compound  space group  functional  bulk modulus [GPa]
LaTaN₃  C2/m  ML-DFT-r2SCAN  151
Sr₃Ca₈Ti₃In₄  Cmmm  ML-DFT-r2SCAN  29.0